| Formula | Symmetry | Method | Enthalpy of formation [eV atom⁻¹] |
|---|---|---|---|
| hexagonal Sc6VIn2Ni2Pt6 | P-62m | ML-DFT (r2SCAN) | -0.96 |